compound, symmetry, method, universal elastic anisotropy (A_U)
Hf6FeS2, P-62m, ML-DFT (r2SCAN), 0.179
La2Y3Sc3Se12, R-3m, ML-DFT (r2SCAN), 0.99
ScRh5, Cmmm, ML-DFT (r2SCAN), 0.44
Eu4Hf26Zn3Ge3N28, P4/nmm, ML-DFT (r2SCAN), 0.35
Ta8AlSn3Pd9, P4/mmm, ML-DFT (r2SCAN), 1.48
ScAgZn, P-6m2, ML-DFT (r2SCAN), 0.53
Co3ZnGa3, Ia-3d, ML-DFT (r2SCAN), 0.40
Cr3CuBi, Cmcm, ML-DFT (r2SCAN), 1.14
HfScNi2, P4/mmm, ML-DFT (r2SCAN), 0.055
YSc2Au2Zn2, R-3m, ML-DFT (r2SCAN), 0.81
Ba9Al2Zn4N3, P2_1/m, ML-DFT (r2SCAN), 0.70
SrHfGe2O7, C2, ML-DFT (r2SCAN), 1.00
BaYAgSe2S, P21/c, ML-DFT (r2SCAN), 0.29
LaNbGa, P4/nmm, ML-DFT (r2SCAN), 3.8
Y2Ni2Cu3, C2/m, ML-DFT (r2SCAN), 0.77
Mg2Ir3Ga2, R3m, ML-DFT (r2SCAN), 0.34